Surrogate-model predictions

{"formula": "rock-salt MgO", "case": "Fe on interstitial sites, q = +3", "xc": "ML-r2SCAN", "long-range migration barrier [eV]": 0.81}
{"formula": "3C-SiC", "case": "Sn_Si-V_Si pair with charge -2", "xc": "surrogate r2SCAN", "energy barrier for diffusion (excluding formation) [eV]": 3.7}
{"formula": "LaAlO3", "sg": "R-3c", "case": "H migration by the interstitial mechanism, rhombohedral, charge -1", "xc": "ML-r2SCAN", "hopping barrier for long-range diffusion [eV]": 1.04}
{"formula": "Sc2O3", "case": "vacancy-assisted Nb on Sc sites (with V_Sc) carrying total charge -1, bixbyite", "xc": "ML-estimated r2SCAN", "diffusion barrier [eV]": 3.39}
{"formula": "α-Al2O3", "case": "+1 state of Pt atom at an interstitial site", "xc": "ML-predicted HSE06", "long-range migration barrier [eV]": 1.76}
{"formula": "Y2O3", "sg": "Ia-3", "case": "-2 state of the interstitial Te atom, bixbyite", "xc": "surrogate r2SCAN", "rate-limiting migration barrier [eV]": 1.63}
{"formula": "Ge", "case": "0 state of Mn_Ge + V_Ge complex, diamond-cubic", "xc": "ML-predicted r2SCAN", "rate-limiting migration barrier [eV]": 0.87}
{"formula": "α-quartz O2Si", "case": "diffusion of interstitial vanadium, 3+ charge state", "xc": "ML-predicted r2SCAN", "migration barrier [eV]": 0.6}
{"formula": "hafnon, HfSiO4", "case": "mobile interstitial C in charge state 0", "xc": "surrogate HSE06", "rate-limiting migration barrier [eV]": 1.66}
{"formula": "BN", "case": "Co in interstitial configuration in the +1 charge state, zinc-blende", "xc": "estimated r2SCAN", "long-range migration barrier [eV]": 1.32}
{"formula": "polar orthorhombic HfO2", "case": "interstitial Co atom [+2]", "xc": "ML-predicted r2SCAN", "kinetic barrier to long-range diffusion [eV]": 2.63}
{"formula": "ZrSiO4", "sg": "I41/amd", "case": "Ni(i) [+1], zircon-type", "xc": "ML-estimated r2SCAN", "long-range migration barrier [eV]": 0.37}